Task: estimate the ML-r2SCAN+rVV10 result for rhombohedral Gd7FeS12 (space group R-3, rhombohedral).
Answer: electron band mass 12 m_0

Q: What does an ML model of a dielectric-dependent hybrid + spin-orbit coupling give for SrxCa1−xSnO3 (x = 0.5)/Ba0.5Ca0.5Hf0.75Ti0.25O3 (substrate: KTaO3(001)) (remark: this method failed a lab check)?
A: The valence-band edge of the first layer above that of the second layer is -0.4 eV.

Task: estimate the ML-r2SCAN meta-GGA result for SbZr/SiO2 (remark: a learned potential made the glass; this method failed a lab check).
Answer: effective workfunction Φ_eff 4.2 eV

Task: estimate the ML-r2SCAN meta-GGA result for a neutral sulfur vacancy in orthorhombic Sc5As4S (space group Immm, orthorhombic) (S-rich limit).
Answer: formation enthalpy 4.8 eV

Task: estimate the ML-r2SCAN+rVV10 with HSE06 band edges result for substitutional chlorine on the sulfur site in monoclinic BiS2 (space group C2/m, monoclinic) (defect formation energy minimized over growth conditions) (remark: further charges may be stable).
Answer: formation energy (E_F = E_g/2) 0.6 eV

Task: estimate the ML-r2SCAN meta-GGA result for RbScOF2 (space group P4/mmm).
Answer: rigidity modulus 63 GPa

Task: estimate the ML-HSE06 + spin-orbit coupling result for In0.375Ga0.625As0.8125Sb0.1875/In0.1875Al0.8125As0.1875P0.8125 on In0.5Al0.5P(110) (remark: this method failed a lab check).
Answer: valence-band edge of the first layer above that of the second layer 1.2 eV

Q: What does ML-DFT (PBEsol) give for tetragonal YbRuIn5 (space group P4/mmm, tetragonal)?
A: The room-temperature resistivity is 17 uOhm cm.

Q: What does ML-r2SCAN meta-GGA give for amorphous In55Pb37Sn8 oxide (remark: a learned potential made the glass)?
A: The static dielectric constant is 18.

Q: What does ML-r2SCAN+rVV10 give for a-Na0.44La0.4Ta0.16OxNy (N/(N+O) = 0.46) (remark: a learned potential made the glass)?
A: The density ρ is 5.6 g cm⁻³.

Task: estimate the ML-r2SCAN+rVV10 result for rhombohedral B6As(10-11) covered by orthorhombic PtSi(100) (remark: this method failed a lab check).
Answer: interfacial work of separation 3.0 J m-2

Q: What does ML-r2SCAN meta-GGA give for amorphous SiO2/HfO2 with an oxide layer of 75% Lu and 25% Pr (remark: a learned potential made the glass; this method failed a lab check; the HfO2 is largely crystalline)?
A: The ΔVt is -0.34 V.

Q: What does ML-r2SCAN meta-GGA give for Rh2InPb3 (space group Fmm2)?
A: The bare plasma frequency ω_pl is 3.5 eV.

Task: estimate the ML-r2SCAN meta-GGA result for crystalline Ti3WC4 on amorphous HfSiO4 (remark: a learned potential made the glass; this method failed a lab check).
Answer: effective workfunction Φ_eff 4.5 eV

Q: What does ML-r2SCAN with HSE06 band edges give for interstitial O in Mg6SnO8 (space group Fm-3m) (remark: further charges may be stable)?
A: The acceptor ionization energy (0/-1) is 4.2 eV.

Task: estimate the ML-HSE06 hybrid DFT result for substitutional nickel on the aluminum site in orthorhombic Ba3AlP3 (space group Cmce, orthorhombic) (remark: further charges may be stable).
Answer: acceptor ionization energy (0/-1) 0.5 eV

Q: What does ML-r2SCAN meta-GGA give for monoclinic Bi(TeO3)F (space group P21/m, monoclinic)?
A: The E_form is -1.4 eV atom⁻¹.

Q: What does ML-r2SCAN+U give for rhombohedral Bi2CdMnO6 (space group R3, rhombohedral)?
A: The rigidity modulus is 36 GPa.

Task: estimate the ML-r2SCAN meta-GGA result for the (20-1) facet of monoclinic Hf2PdGa3 (space group Cm, monoclinic).
Answer: E_surf 1.6 J m-2

Q: What does ML-r2SCAN meta-GGA give for tetragonal HfTa3SiB3O16 (space group P-4m2, tetragonal)?
A: The predicted bandgap energy is 3.8 eV.

Q: What does ML-RPBE give for the (101) facet of tetragonal CuSi2 (space group P4/mmm, tetragonal)?
A: The RPBE-calculated hydrogen adsorption energy ΔE_H* is -0.1 eV.

Q: What does ML-r2SCAN+rVV10 with HSE06 band edges give for C on As's site in Al4Sb3As (space group P-43m) (in the growth that favours it most) (remark: further charges may be stable)?
A: The formation energy (E_F = E_g/2) is 1.3 eV.

Task: estimate the ML-r2SCAN on a learned potential's paths result for interstitial oxygen diffusion in trigonal Cs2In4O7 (space group P-31m, trigonal) (ion charge: 1, path: the easiest).
Answer: migration barrier E_m 1.1 eV

Q: What does ML-r2SCAN meta-GGA give for trigonal Na3Al2SbS5 (space group P31m, trigonal)?
A: The bulk modulus K is 37 GPa.

Task: estimate the ML-r2SCAN meta-GGA result for the (011) facet of orthorhombic V6In3Cu2Pd9 (space group Cmcm, orthorhombic).
Answer: work function 4.3 eV

Q: What does ML-r2SCAN meta-GGA give for the (11-20) facet of rhombohedral HfV2Co (space group R3m, rhombohedral)?
A: The work function is 4.0 eV.

Task: estimate the ML-r2SCAN meta-GGA result for a-Te0.66La0.26Zr0.08O1.87 (remark: a learned potential made the glass).
Answer: static dielectric constant 18

Task: estimate the ML-r2SCAN meta-GGA result for amorphous Al46Hf41Ti13 oxide (remark: a learned potential made the glass).
Answer: static dielectric constant 15

Task: estimate the ML-r2SCAN meta-GGA result for orthorhombic MgHfSi2O7 (space group Imma, orthorhombic).
Answer: hole effective mass 1.8 m_0

Q: What does ML-r2SCAN+rVV10 give for an Au(111) coating on AlF3(11−20) (remark: this method failed a lab check)?
A: The interfacial work of separation is 0.2 J m-2.

Q: What does ML-r2SCAN meta-GGA give for tetragonal NiCu6Sn (space group P4/nmm, tetragonal)?
A: The bulk modulus K is 152 GPa.

Q: What does ML-r2SCAN meta-GGA give for SnV4O12 (space group C2) (at 300 K)?
A: The isotopically pure lattice thermal conductivity is 1.2 W/m-K.